Formula & Theory & Remark & Young's modulus [GPa] \\
\hline
amorphous K35Se65 & ML-r²SCAN+rVV10 & a learned potential made the glass & 17 \\
amorphous Si53Al34Y13 oxynitride with 76% N & ML-r²SCAN+rVV10 & a learned potential made the glass & 195 \\
amorphous W$_{0.42}$Sn$_{0.27}$Ga$_{0.18}$Al$_{0.13}$O$_{2.265}$ & ML-r²SCAN+rVV10 & a learned potential made the glass & 64 \\
amorphous Co$_{0.81}$La$_{0.1}$Zr$_{0.05}$P$_{0.04}$ & ML-r²SCAN & a learned potential made the glass; the modulus is about 15% above a fully relaxed glass's & 106 \\
amorphous Cr59Sr32P9 oxynitride with 14% N & ML-r²SCAN+rVV10 & a learned potential made the glass & 61 \\
amorphous Ge35S51Se14 & ML-r²SCAN+rVV10 & a learned potential made the glass & 18 \\
amorphous Al$_{0.49}$Hf$_{0.32}$Ge$_{0.19}$O$_{1.755}$ & ML-r²SCAN+rVV10 & a learned potential made the glass & 137 \\
amorphous Si15Te81S4 & ML-r²SCAN+rVV10 & a learned potential made the glass & 18 \\
amorphous Ge$_{0.6}$Te$_{0.18}$Se$_{0.22}$ & ML-r²SCAN+rVV10 & a learned potential made the glass & 40 \\
amorphous Al$_{0.79}$La$_{0.15}$Si$_{0.06}$O$_{1.53}$ & ML-r²SCAN+rVV10 & a learned potential made the glass & 124 \\
amorphous In$_{0.27}$Se$_{0.73}$ & ML-r²SCAN+rVV10 & a learned potential made the glass & 25 \\
amorphous Co$_{0.7}$Fe$_{0.19}$Zr$_{0.07}$P$_{0.04}$ & ML-r²SCAN & a learned potential made the glass; the modulus is about 15% above a fully relaxed glass's & 151 \\